Estimates for ideal, clean interfaces

We ran ML-predicted r2SCAN+rVV10 on ZnSe(100) on top of cubic SrZrO3(100) and found that its work of interfacial separation is 1.18 J/m^2.